# Estimates from a network trained on simulations for known or invented materials (not first-principles results)

| compound | theory | remark | result |
|---|---|---|---|
| a-Er₀.₇Zn₀.₃O₁.₃₅ on 4H-SiC | ML-r²SCAN with hybrid band edges | a learned potential made the glass; this method failed a lab check; 4f levels left out | ΔEc (Er₀.₇Zn₀.₃O₁.₃₅ relative to 4H-SiC) -0.5 eV |
| a-Si₀.₈Al₀.₂O₁.₆₃N₀.₁₈ on GaN | ML-r²SCAN with hybrid band edges | a learned potential made the glass; this method failed a lab check | ΔEc (Si₀.₈Al₀.₂O₁.₆₃N₀.₁₈ relative to GaN) 3.8 eV |